Rough figures, taken from calculations and perturbed at random.

Approximate HSE06 | the C_{As}–V_{Ga} center in zinc-blende gallium(III) arsenide (F-43m) (remark: C_As–v_Ga can rearrange into a lower defect) | transition level above valence band (-1/-2) | 0.00 eV
The approximate HSE06 functional places the transition level above valence band (+1/0) for the V_{O}–H_{i} center in rutile (titania) (remark: sensitive to the host's soft mode; the atom fills the vacancy) at about 3.2 eV.
The approximate HSE06 number for the transition level above valence band (-3/-5) of the F_{O}–V_{Hf} center in zircon-type hafnium orthosilicate (remark: F_O–v_Hf(-5) has rearranged away from the named sites; the host may rearrange around F_O–v_Hf(-5); F_O–v_Hf(-5) may not be converged) is 6.48 eV.
In the case of Si on C's site next to interstitial H in 4H-SiC (P63mc), the transition level above valence band (+1/-1) from approximate HSE06 is 1.55 eV.
Estimated transition level above valence band (-4/-6) for W_{Hf} in hafnium zirconate (HfZrO4) (Pc, an ordered alloy) (remark: some electrons of W_Hf(-4) may be the host's own; some electrons of W_Hf(-6) may be the host's own; W_Hf(-6) may not be converged; the host may rearrange around W_Hf(-6)) (approximate PBE0): 5.8 eV.
Within the approximate HSE06 approximation, the transition level above valence band (+4/+3) for C on N's site next to Zn on Al's site in wurtzite AlN (P63mc) (remark: C_N–Zn_Al(+4) can rearrange into a lower defect; C_N–Zn_Al(+4) may not be converged; C_N–Zn_Al(+3) has rearranged away from the named sites) takes the value about 0.89 eV.
The transition level above valence band (+1/0) for Ca on Ga's site next to Mg on Ga's site in wurtzite GaN (P63mc) (remark: the host may rearrange around Ca_Ga–Mg_Ga(+1)), according to approximate HSE06, is 0.3 eV.
Density functional theory with approximate PBE0 puts the transition level above valence band (+1/0) for the Ca_{Ga}–In_{Ga} center in monoclinic gallia at about 1.02 eV.
Entry for Na on Ca's site next to interstitial H in CaF2 (Fm-3m): approximate PBE0 transition level above valence band (+1/0) = about 1.10 eV.
What does approximate PBE0 give for the transition level above valence band (+2/+1) of Zr on La's site next to interstitial O in hexagonal La2O3 (P-3m1)? about 0.8 eV.
What does approximate PBE0 give for the transition level above valence band (+1/-1) of the V_{Ga}–H_{i} center in monoclinic gallia (remark: the host may rearrange around v_Ga–H_i(+1); v_Ga–H_i can rearrange into a lower defect)? 1.7 eV.
System: the N_{O}–Y_{Zr} center in m-zirconium oxide; functional: approximate PBE0; transition level above valence band (+4/+3): 1.5 eV.
With approximate r2SCAN, the transition level above valence band (+2/0) for the Ga_{Zn}–H_{i} center in wurtzite zinc(II) oxide (P63mc) (remark: at or just beyond a band edge in HSE06) is 1.7 eV.
The transition level above valence band (+2/+1) obtained with approximate r2SCAN for the Te_{Si}–C_{i} center in c-elemental silicon (remark: the host may rearrange around Te_Si–C_i(+1)) is about 0.40 eV.
Going by approximate PBE0, the transition level above valence band (-1/-2) for Ge_{Y} in C-type yttrium(III) oxide (remark: some electrons of Ge_Y(-2) may be the host's own) should be about 5.21 eV.
This section concerns the Be_{In}–N_{P} center in zinc-blende indium(III) phosphide, whose transition level above valence band (+2/-1) in approximate HSE06 is about 0.55 eV.
The table lists the approximate PBE0 transition level above valence band (+1/0) for the Fe_{Ga}–Si_{Ga} center in beta-gallia (C2/m) as 3.58 eV.
If approximate r2SCAN is used for Mg_{Hf} in hafnium zirconate (HfZrO4) (Pc, an ordered alloy) (remark: the host may rearrange around Mg_Hf(0)), the resulting transition level above valence band (0/-1) is -0.65 eV.
